Estimates for ideal, clean interfaces

NiSi₂ (111) (Fm3̄m) deposited on Ti₃AlC (111) (Pm3̄m) by estimated r²SCAN+rVV10 → work of separation 3.4 J/m^2
W (111) (Im3̄m) deposited on Sc₂C (011̄1) (P3̄m1) by estimated r²SCAN+rVV10 → work of separation 3.4 J/m^2
KCl (001)–Ti (0001) interface by estimated r²SCAN+rVV10 (remark: this method failed a lab check: a work of adhesion's change between two substrates) → work of separation 0.5 J/m^2
Na₂S (110) (Fm3̄m) deposited on HfSiO₄ (101) (I4₁/amd) by estimated r²SCAN+rVV10 → work of separation 1.3 J/m^2
PdAs₂ (111) (Pa3̄) deposited on CdSe (101̄0) (P6₃mc) by estimated r²SCAN+rVV10 (remark: this method failed a lab check: work of separation) → work of separation 0.9 J/m^2
TaN-terminated ε-TaN-type TaN (112̄1)–Pt₃Sn (111) interface by estimated r²SCAN+rVV10 (remark: this method has passed no lab check, and failed one on pairs that react) → work of separation 3 J/m^2
Cr (100) (Im3̄m) deposited on Cu₃Al (021) (Pmmn) by estimated r²SCAN+rVV10 → work of separation 2.7 J/m^2
HfRu (111) (Pm3̄m) deposited on Sb (0001) (R3̄m) by estimated r²SCAN+rVV10 → work of separation 3 J/m^2
Pt₂Si (101) (I4/mmm) deposited on Pt (100) (Fm3̄m) by estimated r²SCAN+rVV10 → work of separation 3.4 J/m^2
NiGe (001) (Pnma) deposited on Au (110) (Fm3̄m) by estimated r²SCAN+rVV10 → work of separation 2.2 J/m^2
SrSe (100) (Fm3̄m) deposited on NaBr (100) (Fm3̄m) by estimated r²SCAN+rVV10 → work of separation 0.2 J/m^2
Nd (0001) (P6₃/mmc) deposited on RbBr (100) (Fm3̄m) by estimated r²SCAN+rVV10 (remark: this method failed a lab check: work of separation) → work of separation 0.3 J/m^2
Zr₂Se (010) (Pnnm) deposited on Bi₂GeTe₄ (0001) (R3̄m) by estimated r²SCAN+rVV10 (remark: this method failed a lab check: work of separation) → work of separation 1.7 J/m^2
PtGe (101) (Pnma) deposited on Y₂Si₂O₇ (010) (C2/m) by estimated r²SCAN+rVV10 (remark: this method failed a lab check: work of separation) → work of separation 1.1 J/m^2
I4/mmm HfH2(101) on R-3m PtCoO2(01-12) by estimated r²SCAN+rVV10 → work of separation 3 J/m^2
Fe₃Al₂Si₄ (010) (Cmcm) deposited on Pt₂Te₃ (0001) (R3̄m) by estimated r²SCAN+rVV10 → work of separation 1.2 J/m^2